# Predictions of a model fitted to DFT for materials that may not exist

a-(Al2O3)0.709(MgO)0.291 / ML-r2SCAN meta-GGA (remark: a learned potential made the glass) / DC dielectric constant: 8.6
a-Hf0.77P0.15Zr0.08O1.894N0.121 / ML-r2SCAN meta-GGA (remark: a learned potential made the glass) / DC dielectric constant: 16.6
amorphous Si56Fe44 oxynitride with 44% N / ML-r2SCAN meta-GGA (remark: a learned potential made the glass) / DC dielectric constant: 9.6
a-(HfO2)0.503(ZrO2)0.38(Y2O3)0.117 / ML-r2SCAN meta-GGA (remark: a learned potential made the glass) / DC dielectric constant: 21.0
amorphous H34B23N34C9 at 2.002 g/cm³ / ML-r2SCAN meta-GGA (remark: a learned potential made the glass) / DC dielectric constant: 5.25
amorphous Sn72In15Ga13 oxide / ML-r2SCAN meta-GGA (remark: a learned potential made the glass) / DC dielectric constant: 14.6
a-(Y2O3)0.418(ZrO2)0.582 / ML-r2SCAN meta-GGA (remark: a learned potential made the glass) / DC dielectric constant: 20.7
a-(TeO2)0.44(GeO2)0.28(SiO2)0.28 / ML-r2SCAN meta-GGA (remark: a learned potential made the glass) / DC dielectric constant: 10.2
a-Ge23Se58S19 / ML-r2SCAN meta-GGA (remark: a learned potential made the glass) / DC dielectric constant: 6.96
a-B0.96Ta0.04O0.722N0.545 / ML-r2SCAN meta-GGA (remark: a learned potential made the glass) / DC dielectric constant: 4.90
a-Ca46Si40O14 (2.788 g/cc) / ML-r2SCAN meta-GGA (remark: a learned potential made the glass) / DC dielectric constant: 16.4
amorphous Fe82Y18 oxide / ML-r2SCAN meta-GGA (remark: a learned potential made the glass) / DC dielectric constant: 16.2
a-Hf9Ge55As11Se25 / ML-r2SCAN meta-GGA (remark: a learned potential made the glass) / DC dielectric constant: 21.9
amorphous Si29P71 / ML-r2SCAN meta-GGA (remark: a learned potential made the glass) / DC dielectric constant: 9.7
a-(In2O3)0.418(Ga2O3)0.221(SnO2)0.361 / ML-r2SCAN meta-GGA (remark: a learned potential made the glass) / DC dielectric constant: 14.8
a-(Ta2O5)0.449(TiO2)0.507(BaO)0.043 / ML-r2SCAN meta-GGA (remark: a learned potential made the glass) / DC dielectric constant: 22.1